Machine-learning estimates, not calculations

At the ML-estimated r2SCAN+rVV10 level, P-6m2 MoC(10-10) on I-42m Ag2ZnSnS4(103) (remark: this method failed a lab check: work of separation) shows a work of separation of 1.6 J/m².
According to ML-estimated r2SCAN+rVV10, Ce(111)/TiO2(110) (rutile structure) (remark: this method failed a lab check: a work of adhesion's change between two substrates) has a work of separation of 2.78 J/m².